Learned estimates of DFT results for real and hypothetical materials (not first-principles results):

tetragonal Pr-Tl compound Pr4Tl3 (space group I4/mmm); ML-r2SCAN meta-GGA; bulk modulus 48.4 GPa
monoclinic vanadium nickel tin oxide V13Ni3SnO37 (space group C2); ML-r²SCAN+U; bulk modulus 45.6 GPa
monoclinic SrHfAgGe4O12 (space group C2); ML-r2SCAN meta-GGA; bulk modulus 90 GPa
Mg3Ni2Sn2 (space group R-3m); ML-r2SCAN meta-GGA; bulk modulus 76 GPa
tetragonal ZrTa2Os4RhSi2 (space group P4/mbm); ML-r2SCAN meta-GGA; bulk modulus 281 GPa
hexagonal VSi3GeAs3Se4 (space group P63/m); ML-r²SCAN+rVV10; bulk modulus 30.3 GPa
orthorhombic strontium titanium nitride SrTi4N6 (space group Cmcm); ML-r²SCAN+rVV10; bulk modulus 222 GPa
orthorhombic yttrium platinum selenide Y7Pt2Se2 (space group Imm2); ML-r2SCAN meta-GGA; bulk modulus 71 GPa
La3PdAg (space group P4/mbm); ML-r2SCAN meta-GGA; bulk modulus 48.8 GPa
rhombohedral V2Co3NiAlO (space group R3m); ML-r2SCAN meta-GGA; bulk modulus 212 GPa
CaAl2Sn2 (space group I41/amd); ML-r2SCAN meta-GGA; bulk modulus 48.0 GPa
monoclinic magnesium nickel oxide MgNi2O3 (space group C2/m); ML-r²SCAN+U; bulk modulus 196 GPa